# Estimates from a network trained on simulations for real and hypothetical materials

The Al–Co antisite pair in Al9Co3Nd2 (No. 63) (charge: 0) was studied in ML-r2SCAN meta-GGA, where its energy to exchange two nearby atoms equals 1.1 eV.
The Ge–Hf antisite pair in Ge2HfO6 (No. 15) (charge: 0) was studied in ML-r2SCAN meta-GGA, where its energy to exchange two nearby atoms equals 1.8 eV.
Mo and Y on each other's sites in YMo2 (Fd-3m) (charge: 0) was studied in ML-r2SCAN meta-GGA, where its energy to exchange two nearby atoms equals 2.5 eV.
Within ML-r2SCAN+rVV10, the Li–Zn antisite pair in ZnLi10P4 (No. 215) (charge: 0) is found to have an energy to exchange two nearby atoms of 0.6 eV.